Estimates, from a fitted model

Columns: ML-estimated volume per atom [Å³/atom]; ML-estimated formation enthalpy [eV atom⁻¹]
H$_2$AlRuO$_4$ = 8.28 -1.8
RbSc(TeO3)2 = 17.32 -2.0
Pr$_8$C$_3$ClO$_{25}$ = 14.08 -2.7
AlH$_2$ = 11.37 0.00
Cs$_{1.45}$Li$_{0.55}$SiF$_6$ = 17.31 -3.4
Sn$_2$Y$_2$Te$_5$S$_2$ = 29.8 -1.0
H$_2$AuClO$_2$ = 13.93 -0.50
TlIn$_2$ClF$_6$ = 16.99 -2.4
YBiF = 22.6 -2.4
Cs2ZnI4 = 47.1 -1.4
S$_{0.04}$Ti$_{4.96}$Re$_{24}$ = 15.05 -0.14
V$_2$NF$_9$ (space group P4/nmm, tetragonal) = 14.33 -2.5
W$_2$CoY$_2$O$_4$F$_{12}$ = 13.43 -3.1
AgYS$_2$ = 22.6 -1.6
Cs$_4$S$_3$ = 39.5 -1.2
Sc$_{0.99}$Eu$_{0.01}$ = 25.2 -0.14
MgH$_{10}$C$_4$Br$_2$N$_6$O$_4$ = 12.02 -0.63
RbSr$_3$S$_{11}$As$_2$Ag$_5$ = 23.7 -0.9
Fe$_6$Ni$_{10}$Ba = 13.06 -0.09
Li10H7S = 9.90 -0.62
CoScB$_5$O$_{10}$ = 8.65 -2.7
Ir$_3$BiBa$_4$N$_{12}$ = 15.95 -0.18
H$_2$HfF$_6$ = 12.16 -3.0
VSm$_2$NaO$_6$ (space group P2$_1$/c, monoclinic) = 13.13 -3.1